Estimated by a model fitted to DFT

1. P6/mmm LaCu2(10-10) on Fd-3m Ge(111): ML-r2SCAN+rVV10 (remark: this method failed a lab check: work of separation) work of separation 2.34 J/m^2
2. Fm-3m Au(100) on Im-3m Li(111): ML-r2SCAN+rVV10 work of separation 2.86 J/m^2